Estimates, from a fitted model

For each compound: ML-estimated band gap [electron-volts]; ML-estimated ε_0
C40H24S1.25O0.75 | 1.77 4.56
Sn0.99Y0.01O2 | 3.88 12.5
Ca0.64Eu1.36CoO4 | 1.60 18.0
WSe0.01S1.99 (P63/mmc) | 2.02 11.1
La2As2IO9 | 4.51 11.5
Cs3DyTe2H4O11 | 3.82 8.6
H2IrWO6 | 2.00 10.5
CsInSi2S6 | 3.19 9.1
Na6PS5F (F-43m) | 3.41 8.1
Li2CdGeSe4 | 2.20 8.8
AgY0.45In0.55Te2 | 0.97 16.0
Ca2SmInO6 | 4.12 19.0
Tb4AlSbS9 | 2.22 18.1
Sb3Se0.15S1.85NO11 | 3.73 14.9
CsHf0.2W1.8O6 | 3.40 24.5
Rb2BaP2S6 | 4.09 8.1